# A fitted model's guesses for known or invented materials (not calculations)

When a-Ba0.5Ta0.5O1.5N0.17 deposited on Si is calculated with ML-r2SCAN with hybrid band edges (remark: a learned potential made the glass; this method failed a lab check), the conduction band offset (Ba0.5Ta0.5O1.5N0.17 minus Si) is 1.29 eV.
When the (011) surface of Sc4In2O [P21/m] is calculated with ML-r2SCAN+rVV10, the γ_surf is 1.25 J m-2.
We ran ML-r2SCAN on the Te impurity in Al at T = 850 K and found that its segregation free energy at grain boundaries (ΔF_seg) is -1.07 eV.
We ran an ML model of the study of adsorption in HSE06+D4 (starting from r2SCAN's structures) on the (100) face of orthorhombic IrFeSi [#62] and found that its CO adsorption energy (HSE06+D4) is -1.87 eV.
When cubic TiAlSm2O5N [#216] is calculated with ML-r2SCAN+rVV10, the compression modulus is 205 GPa.
We ran ML-r2SCAN+rVV10 on a-Hf–Ti–Sc–O–N (28 at.% Hf, 4.5 at.% Ti, 2.1 at.% Sc, 60.2 at.% O and 5.2 at.% N) (remark: a learned potential made the glass) and found that its energy of formation is -3.51 eV atom⁻¹.
We ran ML-r2SCAN on Ti3Ba on a-HfO2, with 7 interfacial O atoms per nm² (remark: a learned potential made the glass) and found that its rigid work of separation is 2.79 J m-2.
We ran ML-r2SCAN with HSE06's shift on a-Si–B–Y–O–N (30.4 at.% Si, 7.8 at.% B, 2.9 at.% Y, 23 at.% O and 35.9 at.% N) (remark: a learned potential made the glass; this method failed a lab check) and found that its estimated Eg (Tauc) is 4.65 eV.
We ran ML-r2SCAN on the (310) face of cubic In5Zr9B3C12 [#221] and found that its E_vac − EF is 3.62 eV.
We ran ML-r2SCAN with HSE06 band edges on Li replacing Zn in trigonal ordered Cd0.5Zn0.5Se [#156] (remark: further charges may be stable) and found that its acceptor ionization energy (0/-) is 0.09 eV.
When triclinic YNi3O7 [#2] is calculated with ML-r2SCAN and HSE06, the low-frequency dielectric constant is 14.3.
We ran ML-r2SCAN on Pb3Au on amorphous Al2O3 with 4.5 O/nm² between them (remark: a learned potential made the glass) and found that its rigid work of separation is 2.11 J m-2.
When an Al0.0625Ga0.9375P0.6875Sb0.3125/Al0.625Ga0.375As0.5625P0.4375 heterostructure, pseudomorphic on In0.0625Al0.9375P(001) is calculated with ML-HSE06 + SOC (remark: this method failed a lab check), the ΔEc (Al0.625Ga0.375As0.5625P0.4375 relative to Al0.0625Ga0.9375P0.6875Sb0.3125) is -0.15 eV.
When the palladium–silicon anti-site defect pair in tetragonal PdNiSrSi2 [#119] (charge: 0) is calculated with ML-r2SCAN, the ΔE for site exchange of a nearby atom pair is 0.74 eV.
We ran ML-r2SCAN on the (100) surface of Zr2Ni2GaBi [I-42d] and found that its VBM depth below vacuum is 3.90 eV.
When a-Dy2Mg2O5 deposited on GaN is calculated with ML-r2SCAN with hybrid band edges (remark: a learned potential made the glass; this method failed a lab check; 4f levels left out), the conduction band offset (Dy2Mg2O5 minus GaN) is 1.13 eV.